Machine-learning estimates, not calculations

Q: What does ML-HSE06 give for the La_Al-K_i complex in alpha-Al2O3 (space group R-3c) (remark: shallow levels aren't counted)?
A: The (+1/+2) double donor level below the conduction band is 7.53 eV.

Task: estimate the ML-estimated HSE06 result for a titanium dopant on a hafnium site next to vanadium at an interstitial site in monoclinic HfO2 (remark: shallow levels aren't counted).
Answer: (0/+1) donor level above the valence band 3.55 eV

Q: What does estimated HSE06 give for Sn on C's site next to interstitial N in C (space group Fd-3m)?
A: The E_b for (Sn_C–N_i)^0 formed from Sn_C^0 + N_i^0 (isolated defects minus complex) is 0.49 eV.

Task: estimate the estimated HSE06 result for P on N's site next to Sn on Ga's site in wurtzite GaN (space group P63mc).
Answer: E_b for neutral pair from neutral constituents (isolated defects minus complex) -0.06 eV

Task: estimate the estimated HSE06 result for the Se_O-Li_i complex in quartz (SiO2) (space group P3_221) (remark: shallow levels aren't counted).
Answer: (+1/+3) transition level above the valence band 0.15 eV

Task: estimate the ML-HSE06 result for the Cl_i-Ni_i complex in rock-salt MgO.
Answer: E_b for (Cl_i–Ni_i)^+2 formed from Cl_i^+1 + Ni_i^+1 (isolated defects minus complex) -0.02 eV

Task: estimate the ML-estimated HSE06 result for the Ti_Ga-Mn_i complex in β-Ga2O3 (remark: shallow levels aren't counted).
Answer: (+3/+4) transition level above the valence band 1.09 eV

Task: estimate the ML-estimated HSE06 result for the Se_As-Si_Ga complex in CuAu-type In0.5Ga0.5As (chemically ordered alloy).
Answer: E_b for (Se_As–Si_Ga)^+2 formed from Se_As^+1 + Si_Ga^+1 (isolated defects minus complex) -0.56 eV